ML-r2SCAN meta-GGA predicts that the (101̄4) surface of SrLi₄As₂ (No. 166) has an ionisation energy of 3.34 eV.

ML-r2SCAN meta-GGA gives La3YMg8 (P21/m) a modulus of rigidity (G) of 19.2 GPa.

ML-r2SCAN meta-GGA gives a-(Ga₂O₃)₀.₄₇₃(SrO)₀.₃₅₇(Al₂O₃)₀.₀₇₈(MgO)₀.₀₉₃ (remark: a learned potential made the glass) an E_form of -2.57 eV atom⁻¹.

ML-r2SCAN meta-GGA predicts that the (100) surface of ZrHo₂C₂ (No. 136) has an OH adsorption energy using the regularized-restored SCAN (r²SCAN) functional of -3.00 eV.

ML-r²SCAN+rVV10 predicts that a dilute As impurity in Bi (No. 166) has a heat of solution with respect to the pure elemental solute of 0.29 eV.

ML-r²SCAN+rVV10 with HSE06 band edges predicts that Sb at the Ge position in CdAg₂GeTeSe₃ (No. 8) (remark: further charges may be stable) has an ε(1+/0) − Ev of 0.55 eV.

ML-r²SCAN+rVV10 predicts that Ru(0001) on Ta2O5(111) (B-type pentoxide structure) (remark: this method failed a lab check) has a separation work of 1.50 J/m^2.

ML-HSE06 hybrid DFT gives Be₂N₃H₃B₂F₄ (No. 1) an estimated E_gap of 5.73 eV.